Surrogate-model predictions

According to surrogate DFT-HSE06, Ca on La's site next to Re on La's site in hexagonal La2O3 [P-3m1] (remark: shallow levels aren't counted) has a transition level above valence band (-2/-3) of 4.75 eV.